ML-r2SCAN+rVV10 gives monolayer HfSe2 on Ta2Se an unrelaxed work of separation W_sep of 0.4 J/m².
ML-r2SCAN+rVV10 gives the monolayer GaSe/Ru(101̄0) interface an unrelaxed work of separation W_sep of 1.2 J/m².